Machine-learning estimates, not calculations

Fe(110)/V-terminated V3Si(001) (A15 structure); ML-estimated r2SCAN+rVV10 (remark: this method has passed no lab check, and failed one on pairs that react); work of separation 4.94 J/m²